Surrogate-model predictions

compound; theory; remark; work of separation W_sep [J m⁻²]
bcc Li (100) on top of tetragonal YSi₂ (001); ML-r2SCAN+rVV10; -; 2
fcc Pd (100) on top of orthorhombic RuP₂ (101); ML-r2SCAN+rVV10; this method failed a lab check: work of separation; 3.4
Fe(110) on WSi2(001) (molybdenum disilicide structure); ML-r2SCAN+rVV10; this method has passed no lab check, and failed one on pairs that react; 4.3
tetragonal CdGeAs₂ (101) on top of zinc-blende ZnTe (100); ML-r2SCAN+rVV10; -; 0.5
Pna21 BiInO3(100) on Fd-3m Si(100); ML-r2SCAN+rVV10; -; 1.7
P63/mmc MoTe2(0001) on P-3m1 Nd2O2Se(0001); ML-r2SCAN+rVV10; -; 0.4
La (001) coating on La₂SiO₅ (−101); ML-r2SCAN+rVV10; this method failed a lab check: a work of adhesion's change between two substrates; 1.1
fcc Al (110) on top of cubic YZn (100); ML-r2SCAN+rVV10; -; 2.5
RuAl (110) coating on Si-ended Mo₅Si₃ (110); ML-r2SCAN+rVV10; this method has passed no lab check, and failed one on pairs that react; 4
cubic VH₂ (111) on top of post-perovskite CaPtO₃ (110); ML-r2SCAN+rVV10; this method failed a lab check: work of separation; 3.2
orthorhombic CoGe₂ (110) on top of rhombohedral Y₂C (10-14); ML-r2SCAN+rVV10; -; 2.6
tetragonal Hf₃Te₂ (001) on top of hexagonal Re (10-10); ML-r2SCAN+rVV10; -; 1.4